Machine-learning estimates, not calculations

At the ML-predicted HSE06 hybrid DFT level, the S_{P}-Be_{i} complex in zinc-blende indium phosphide shows an E_b (positive means attraction) for Fermi level at the conduction band minimum of 0.22 eV. According to surrogate HSE06 hybrid DFT, the Ba_{Hf}-N_{i} complex in baddeleyite-type hafnium oxide has an E_b (positive means attraction) for Ba_{Hf}^{-2} + N_{i}^{+2} → (Ba_{Hf}-N_{i})^{0} of 1.86 eV. According to ML-predicted HSE06 hybrid DFT, the Fe_{i}-H_{i} complex in theta-alumina has an E_b (positive means attraction) for Fe_{i}^{0} + H_{i}^{-1} → (Fe_{i}-H_{i})^{-1} of 0.33 eV. According to estimated HSE06 hybrid DFT, the Co_{i}-Fe_{i} complex in diamond cubic silicon has an E_b (positive means attraction) for neutral defects of 0.34 eV. At the ML-HSE06 hybrid DFT level, the I_{C}-P_{C} complex in cubic diamond (carbon) shows an E_b (positive means attraction) for Fermi level at the conduction band minimum of 1.83 eV. According to ML-HSE06 hybrid DFT, interstitial Na next to interstitial O in HfZrO4 [Pc] (an ordered alloy) has an E_b (positive means attraction) for Na_{i}^{+1} + O_{i}^{-2} → (Na_{i}-O_{i})^{-1} of 0.72 eV. According to ML-predicted HSE06 hybrid DFT, F on O's site next to interstitial Li in beta-Ga2O3 [C2/m] has an E_b (positive means attraction) for neutral defects of -0.39 eV. According to ML-predicted HSE06 hybrid DFT, the In_{Al}-Se_{O} complex in rhombohedral perovskite lanthanum aluminate has an E_b (positive means attraction) for In_{Al}^{0} + Se_{O}^{0} → (In_{Al}-Se_{O})^{0} of 0.12 eV.